Surrogate-model predictions

| Crystal | Space group | Case | Theory | Result |
|---|---|---|---|---|
| wurtzite GaN | - | Mg occupying one Ga site immediately neighbouring a vacancy on the Ga sublattice | estimated HSE06 | neutral binding energy 1.15 eV |
| cubic BN | - | Mg_B-Zn_B complex | ML-predicted HSE06 | E_B (neutral) 0.7 eV |
| diamond cubic Si | Fd-3m | Ag on Si's site next to Al on Si's site | surrogate HSE06 | binding energy (positive if they attract) (Ag_Si(0) + Al_Si(-1) → Ag_Si–Al_Si(-1)) 0.75 eV |
| zinc-blende GaP | - | Hf_Ga substitutional defect paired with Zr on the Ga sublattice at nearest-neighbour distance | ML-estimated HSE06 | fixed-charge binding energy for Hf_Ga(+1) + Zr_Ga(+1) → Hf_Ga–Zr_Ga(+2) -0.24 eV |
| zircon, ZrSiO4 | - | nearest-neighbor pair of Nb replacing a Zr atom and a Na_Zr substitution | ML-predicted HSE06 | charge-conserving binding energy for Na_Zr(0) + Nb_Zr(+1) → Na_Zr–Nb_Zr(+1) 0.25 eV |
| CaF₂ (calcium fluoride) | Fm-3m | complex formed by Ca-site Zr and the vanadium interstitial | ML-estimated HSE06 hybrid DFT | pair binding energy (energy released on pairing) for neutral defects 1.11 eV |
| monoclinic HfO2 | - | complex of tantalum at a hafnium site and a Ti_Hf substitution | ML-HSE06 | binding energy (positive if they attract) (Ta_Hf(+1) + Ti_Hf(+1) → Ta_Hf–Ti_Hf(+2)) -0.12 eV |
| alpha-Al2O3 | - | Li_Al-V_O complex | estimated HSE06 | binding energy (positive if they attract) (Fermi level at mid-gap) 2.03 eV |
| diamond | - | substitutional B on the C site with one H atom in an interstitial position as its nearest neighbour | ML-estimated HSE06 | association energy for B_C(-1) + H_i(-1) → B_C–H_i(-2) -1.33 eV |
| bixbyite Y2O3 | - | 1NN complex of a single F atom replacing O with the Te_O substitutional defect | ML-estimated HSE06 | binding energy with pair and constituents neutral 0.59 eV |
| 2H-WS2 | - | nearest-neighbour pair of Al at a site normally held by W and a single N atom replacing S | surrogate HSE06 | binding energy for Al_W(-1) + N_S(0) → Al_W–N_S(-1) 0.2 eV |
| Si2N2O | Cmc21 | substitutional P on the Si sublattice next to a Na interstitial | ML-HSE06 | complex binding energy for total charge +2 -0.77 eV |
| Ge-I | - | Zn in place of one Ge atom next to Zn substituting for Ge | ML-predicted HSE06 | binding energy (positive if they attract) (Fermi level at the valence band's top) -0.11 eV |
| zinc-blende GaAs | F-43m | interstitial As in the first coordination shell of the Sn_Ga substitutional defect | surrogate HSE06 | binding energy (positive if they attract) (between neutral defects) 0.91 eV |
| bixbyite In2O3 | Ia-3 | Ca on In's site next to Hf on In's site | surrogate HSE06 | charge-neutral pair binding energy 2.53 eV |
| monoclinic ZrO2 | - | nearest-neighbor pair of nitrogen in place of one oxygen atom and barium in place of one zirconium atom | estimated HSE06 | binding energy of the pair in charge state 0 1.82 eV |
| 4H-SiC | P63mc | Ge_Si-Ni_C pair | ML-estimated HSE06 | neutral complex dissociation energy 0.17 eV |
| hafnon, HfSiO4 | - | nearest-neighbour configuration of Lu on the Si sublattice and the Al_Si substitutional defect | ML-estimated HSE06 | defect-pair binding energy for Al_Si(0) + Lu_Si(+1) → Al_Si–Lu_Si(+1) 0.6 eV |
| A-La2O3 | - | 1NN complex of Se on the O sublattice with the C_i defect | surrogate HSE06 | binding energy (positive if they attract) (between neutral defects) 0.54 eV |
| wurtzite BeO | - | nearest-neighbor pair of Ti replacing a Be atom and Lu in place of one Be atom | estimated HSE06 | pair binding energy at total charge -1 2.04 eV |
| litharge-type SnO | - | Al_Sn-Be_Sn complex | ML-predicted HSE06 | binding energy (positive if they attract) (between neutral defects) 0.23 eV |
| β-Ga2O3 | C2/m | empty Ga lattice site directly beside Nb occupying one Ga site | ML-HSE06 | binding energy associated with Nb_Ga(+2) + v_Ga(0) → Nb_Ga–v_Ga(+2) 0.82 eV |
| quartz-type GeO2 | - | one H atom in an interstitial position paired with the W_Ge substitutional defect at nearest-neighbour distance | ML-estimated HSE06 | binding energy for E_F pinned at the conduction band's bottom 0.97 eV |
| low quartz (SiO2) | - | one Li atom in an interstitial position next to substitutional Y on the Si site | surrogate HSE06 | energy lowering upon pairing, Y_Si(-1) + Li_i(+1) → Y_Si–Li_i(0) 1.51 eV |
| wurtzite AlN | - | nearest-neighbor pair of interstitial N and Br on the N site | estimated HSE06 | energy lowering upon pairing, Br_N(+2) + N_i(-1) → Br_N–N_i(+1) 1.56 eV |
| zinc-blende ZnSe | - | nearest-neighbour pair of Mg substituting for Zn and the Hf_Zn substitutional defect | ML-predicted HSE06 | stabilization energy of the pair in Hf_Zn(+2) + Mg_Zn(0) → Hf_Zn–Mg_Zn(+2) 0.08 eV |
| zinc-blende InP | F-43m | complex of a Fe atom occupying an In site and Se in place of one P atom | ML-estimated HSE06 | binding energy evaluated at the conduction band's bottom 0.57 eV |
| β-Si3N4 | - | nearest-neighbour configuration of one Ba atom in place of a host Si atom and the I-on-N substitution | surrogate HSE06 | binding energy of the complex formed via Ba_Si(-1) + I_N(+2) → Ba_Si–I_N(+1) 2.73 eV |
| zinc-blende AlAs | - | S replacing an As atom paired with a vacant Al site | ML-predicted HSE06 | Fermi-level-dependent binding energy at mid-gap 1.4 eV |
| zinc-blende SiGe | - | nearest-neighbour pair of an extra Co atom between lattice sites and Bi on the Ge sublattice, an ordered alloy | surrogate HSE06 | defect-pair binding energy for Bi_Ge(+1) + Co_i(+1) → Bi_Ge–Co_i(+2) -0.3 eV |
| crystalline InGaZnO4, with Ga and Zn ordered in rows | - | Al_In-Sc_In pair | estimated HSE06 | binding energy of the pair in charge state 0 0.03 eV |
| cubic BAs | - | F at a site normally held by As immediately neighbouring the V_As defect | ML-predicted HSE06 | binding energy (positive if they attract) (Fermi level at the valence band's top) 0.09 eV |